Read every value below as a machine-learned estimate of what the stated method would give, not as a calculation or measurement. Some random noise has been added.

We consider the Ti interstitial in the first coordination shell of Ti at an interstitial site in hafnon, HfSiO4 (remark: all defects neutral), for which the surrogate HSE06 defect-defect binding energy is 0.71 eV.
The entry for the first-neighbour pair formed by substitutional Bi on the O site and Ca occupying one Si site in SiO2 records the surrogate HSE06 pair binding energy (neutral charge states, negative if unbound) as about 6.81 eV.
Estimated neutral binding energy (referenced to the two isolated neutral defects, positive if pairing is favoured) for a pair of adjacent defects in wurtzite BeO comprising an empty O lattice site and the Li interstitial (surrogate HSE06): 2.1 eV.
The surrogate HSE06 number for the neutral-pair binding energy of substitutional Hf on the Ge site and the Ni interstitial in adjacent positions in the SiGe lattice is 0.7 eV.
